Rough figures, taken from calculations and perturbed at random

Calculations on Mg substituting for Ga adjacent to the Ga monovacancy in wurtzite GaN with approximate HSE06 (remark: Mg_Ga–v_Ga(+2) can rearrange into a lower defect; the host may rearrange around Mg_Ga–v_Ga(+2); Mg_Ga–v_Ga can rearrange into a lower defect) yield a pair binding energy at total charge +2 of 1.83 eV.